Task: estimate the ML-r2SCAN with HSE06 band edges result for WGe$_2$ in contact with Si(001), with segregated Cl (remark: this method failed a lab check).
Answer: n-type barrier height 0.50 eV

Q: What does ML-r²SCAN give for YCaMn$_2$Bi$_2$H$_2$(001) surface (#51)?
A: The valence band maximum below the vacuum level is 3.76 eV.

Task: estimate the ML-r2SCAN+rVV10, quasi-harmonic to first order result for Sr$_4$P$_2$Te (#227).
Answer: r2SCAN-calculated average linear thermal expansivity at T = 300 K 6.8 10⁻⁶/K

Task: estimate the ML-r2SCAN+U+rVV10 result for NiSnTeO$_6$ (#163).
Answer: electron effective mass m* 0.28 m0

Q: What does ML-r²SCAN give for RuMoSb(110) surface (#129)?
A: The work function Φ is 4.41 eV.

Task: estimate the ML model of the study of adsorption in HSE06+D4 (starting from r2SCAN's structures) result for RbNiCr$_2$O$_8$(01-11) surface (#147).
Answer: CO adsorption energy (HSE06+D4) -0.52 eV

Q: What does ML-r2SCAN+rVV10 give for Zr$_3$CBi(111) surface (#221)?
A: The work function Φ is 4.11 eV.

Q: What does ML-r²SCAN give for ScIr in contact with GaN(0001)?
A: The interfacial energy is 1.30 J m-2.

Q: What does ML-HSE06 give for Li$_8$PbO$_6$ (#148)?
A: The electronic contribution to the dielectric constant is 3.27.

Q: What does ML-r²SCAN give for crystalline AgHf on amorphous Al2O3 (remark: a learned potential made the glass)?
A: The work of adhesion W$_{ad}$ for rigid separation is 2.62 J m-2.

Task: estimate the ML-r²SCAN result for Na$_2$Se$_2$O$_7$(100) surface (#15).
Answer: surface energy per unit area 0.25 J m-2

Task: estimate the ML-r2SCAN+rVV10 with HSE06 band edges result for a substitutional carbon dopant (CP) in P (#2) (remark: further charges may be stable).
Answer: trap level E$_t$ − E$_v$ (1-/0) 1.03 eV